| crystal | space group | theory | result |
|---|---|---|---|
| ZrNiAl<sub>4</sub> | Cmcm, No. 63 | ML-DFT (r2SCAN) | plasma frequency 3.67 eV |
| LaHgSn2P2 | P-3m1 | ML-DFT (r2SCAN) | plasma frequency 4.01 eV |
| La<sub>2</sub>AuIn<sub>2</sub> | C2/m, No. 12 | ML-DFT (r2SCAN) | plasma frequency 2.31 eV |
| LaNa2Ge17 | P42/mnm | ML-DFT (r2SCAN) | plasma frequency 3.07 eV |
| SrZn<sub>9</sub>Pd<sub>4</sub>Rh<sub>5</sub> | P3<sub>1</sub>21, No. 152 | ML-DFT (r2SCAN) | plasma frequency 3.44 eV |
| Ti<sub>5</sub>Cr<sub>4</sub>GaN<sub>8</sub> | P2<sub>1</sub>/m, No. 11 | ML-DFT (r2SCAN) | plasma frequency 2.13 eV |
| Mg<sub>2</sub>Tl<sub>3</sub>InIrPt<sub>3</sub> | Immm, No. 71 | ML-DFT (r2SCAN) | plasma frequency 4.53 eV |
| Sr<sub>2</sub>CuS<sub>3</sub> | R32, No. 155 | ML-r2SCAN+rVV10 | plasma frequency 1.67 eV |
| Y<sub>12</sub>Sc<sub>6</sub>AlIn<sub>15</sub>Co<sub>2</sub> | P-3m1, No. 164 | ML-DFT (r2SCAN) | plasma frequency 2.03 eV |
| HfTi<sub>3</sub>Sn<sub>2</sub>C<sub>2</sub> | P4/m, No. 83 | ML-DFT (r2SCAN) | plasma frequency 4.10 eV |
| PdTlAs | P4/nmm, No. 129 | ML-DFT (r2SCAN) | plasma frequency 4.45 eV |
| VSnCoIn | F-43m, No. 216 | ML-DFT (r2SCAN) | plasma frequency 2.54 eV |
| MgRhPt | Imma, No. 74 | ML-DFT (r2SCAN) | plasma frequency 5.02 eV |
| Ce<sub>7</sub>Fe<sub>4</sub>PdPt<sub>3</sub>Rh<sub>3</sub> | P-42m, No. 111 | ML-DFT (r2SCAN) | plasma frequency 1.92 eV |
| Y<sub>3</sub>AsN | C2/m, No. 12 | ML-r2SCAN+rVV10 | plasma frequency 2.08 eV |
| Ca<sub>5</sub>As<sub>4</sub>Te | Immm, No. 71 | ML-r2SCAN+rVV10 | plasma frequency 2.33 eV |
| Y2VPt3Ge4 | P-4m2 | ML-DFT (r2SCAN) | plasma frequency 2.65 eV |
| Cr2Co3Ir3 | Pm | ML-DFT (r2SCAN) | plasma frequency 3.75 eV |
| Zr<sub>4</sub>AlCr<sub>7</sub>Ge<sub>5</sub> | R-3m, No. 166 | ML-DFT (r2SCAN) | plasma frequency 1.71 eV |
| Sc<sub>6</sub>Ru<sub>7</sub>Si<sub>16</sub> | Fm-3m, No. 225 | ML-DFT (r2SCAN) | plasma frequency 1.92 eV |
| InZr<sub>4</sub>Sc<sub>5</sub> | P4/mmm, No. 123 | ML-DFT (r2SCAN) | plasma frequency 2.74 eV |
| VFeNiRu | Pmmm, No. 47 | ML-DFT (r2SCAN) | plasma frequency 4.82 eV |
| Sr<sub>2</sub>PtSn<sub>3</sub> | Cm, No. 8 | ML-DFT (r2SCAN) | plasma frequency 2.89 eV |
| ZrCu<sub>4</sub>Al<sub>2</sub> | I4/mmm, No. 139 | ML-r2SCAN, from the Fermi surface | mean plasma frequency 4.48 eV |